These calculated values have been blurred a little, so none is exact

ordered Hf₀.₅Zr₀.₅O₂ (space group Pc, #7), Mg atom occupying a Hf lattice site (Mg_Hf), an ordered alloy by approximate HSE06 (remark: the host may rearrange around Mg_Hf(+1); a lower state of Mg_Hf(+1) may be missing; the host may rearrange around Mg_Hf(0)) -> transition level above valence band (+1/0) -0.07 eV